Values estimated by a neural network for possibly hypothetical materials:

Sr5Fe4O12 in C2/m by ML-r2SCAN -> K0 132 GPa
MgIn₂SnP₄ in I-42m, tetragonal by ML-r²SCAN and r²SCAN+rVV10 -> electronic contribution to the dielectric constant 9
WB contact on c-BN(110) by ML-r2SCAN -> interface energy E_int 4.4 J m⁻²
YRh5 on O-terminated diamond(111) by ML-r²SCAN with HSE06 band edges (remark: this method failed a lab check) -> electron injection barrier 4.1 eV
CrV₅(PO₄)₆ in P1, triclinic by ML-HSE06 -> estimated band gap Eg 1.5 eV
GaAsS4 in P21, S vacancy by ML-HSE06 (remark: further charges may be stable) -> (0/1-) level relative to the valence band maximum 2.3 eV
film of IrCd on a-HfO₂ by ML-r2SCAN (remark: a learned potential made the glass; this method failed a lab check) -> effective work function 3.9 eV
glassy N₂₉Si₁₆Zr₅₅ by ML-r2SCAN (remark: a learned potential made the glass) -> formation energy -1.1 eV per atom
CaMg₄Pd₁₅ in P4/mmm, tetragonal by ML-r2SCAN -> ΔEf -0.5 eV per atom
Sc₂PtSi₂ in Immm, orthorhombic by ML-r2SCAN -> shear modulus G 76 GPa
Al(110)–single-layer PtS₂ interface by ML-r²SCAN+rVV10 with HSE06 band edges (remark: this method failed a lab check) -> electron injection barrier 1.0 eV
CoSn2GeO5 in Pc by ML-r²SCAN+rVV10 -> estimated band gap Eg 1.1 eV
Ba₃Zr₂MoO₉ in C2/m, monoclinic by ML-r²SCAN+U (remark: without LO-TO splitting) -> highest optical phonon frequency at Γ 802 cm-1
cubic NiMnSb(111) covered by orthorhombic Pt₂Ge₃(100) by ML-r²SCAN+rVV10 (remark: this method failed a lab check) -> work of separation per unit area 3.0 J m⁻²
In₂Ti₂O₇ in C2/m, monoclinic, Ca_In defect, optimal growth conditions for forming the defect by ML-r²SCAN with HSE06 band edges (remark: further charges may be stable) -> defect formation energy at mid-gap 0.7 eV
Rb₂CeHfMnF₁₁ in C2/c, monoclinic by ML-r²SCAN+U and HSE06 -> electronic contribution to the dielectric constant 2.1